Q: What does ML-r²SCAN and r²SCAN+rVV10 give for Ba3Na7Li2AlSb6 (P63mc)?
A: The electronic dielectric constant is 7.83.

Task: estimate the ML-HSE06 result for InWO4 (P-3m1).
Answer: electronic dielectric constant 3.41

Task: estimate the ML-HSE06 result for MnFeGeO5 (C2/c).
Answer: electronic dielectric constant 4.38

Task: estimate the ML-HSE06 result for Rh2BeO4 (Pnma).
Answer: electronic dielectric constant 6.34

Q: What does ML-HSE06 give for Ag2TeO3 (C2/m)?
A: The electronic dielectric constant is 4.55.

Q: What does ML-HSE06 give for Pb2Cr4SeSO16 (C2/c)?
A: The electronic dielectric constant is 4.32.

Q: What does ML-r2SCAN give for SrAs2O6 (C2/c)?
A: The electronic dielectric constant is 3.02.

Task: estimate the ML-r2SCAN result for In4VTaO11 (Pmc21).
Answer: r2SCAN high-frequency relative permittivity 5.07

Task: estimate the ML-r2SCAN result for C3H2AgN3O3 (P21).
Answer: electronic dielectric constant 3.34

Task: estimate the ML-r2SCAN result for BaGeSi3O9 (R-3m).
Answer: electronic dielectric constant 3.00

Q: What does ML-HSE06 give for AuRuP2O8 (P-1)?
A: The electronic dielectric constant is 4.62.

Q: What does ML-r²SCAN and HSE06 give for Mo2Sb2O11 (P-1)?
A: The electronic dielectric constant is 4.59.

Task: estimate the ML-r²SCAN and HSE06 result for Ca3V2Cu3TeO14 (Pbcm).
Answer: electronic dielectric constant 3.97

Task: estimate the ML-r2SCAN result for La3NaSiS3 (I4132).
Answer: electronic dielectric constant 11.5

Q: What does ML-HSE06 give for NpScSrO6 (P-31c)?
A: The electronic dielectric constant is 3.84.

Q: What does ML-HSE06 give for MnSrP4O12 (C2/c)?
A: The electronic dielectric constant is 2.45.